Estimates, from a fitted model

# ML-estimated band-gap energy [electron volts]; ML-estimated ε_0; ML-estimated average atomic volume [Å³]
SiS0.14Se1.86, 2.0 6.3 28.0
YCr2HO8, 2.6 8.8 12.47
Zn0.95Ga0.05P0.01S0.99, 3.5 8.7 19.81
Cs0.79Rb0.21SnI3, 1.3 25.3 45.0
Rb1.54Cu0.4Ti7.6O16, 2.8 32.6 12.51
Al0.07Co0.93O2H, 2.2 11.4 7.77
Cs0.7K0.3H, 4.3 11.0 29.4
GaAgSbSe4, 1.6 14.3 26.1
SnTe0.04S0.96, 1.1 34.5 24.9
orthorhombic Li2SnTeS0.3O5.7 (space group Pnn2), 4.3 12.0 12.63
K2Hg3S4, 2.5 13.7 26.3
orthorhombic AlAgHg2S4 (space group Pmn2_1), 1.7 14.1 22.9
Hg3Bi2S2Br8, 2.8 22.0 29.9
Mg0.95Zn0.05O, 7.3 10.4 9.31
ZrS1.4O0.6, 2.5 17.6 17.97
Cs2Ba0.6Hg0.4S2H4O2 (space group Cccm), 3.2 9.1 20.2
Pb0.88Sn0.12Se, 0.09 292 28.6
RbYHgSe3, 2.4 13.9 29.2
Cd3.2Mn0.8P2I3, 2.0 11.8 29.0
LaK2Hg3O6, 2.9 9.6 19.09
Cu0.92Zn0.08WO4, 2.4 14.6 11.17
Ce0.7Sm0.3O1.9, 3.1 23.5 13.64
FeH6Si4Te6, 1.5 8.3 23.1
Sn0.9B0.1O2, 3.9 13.1 11.63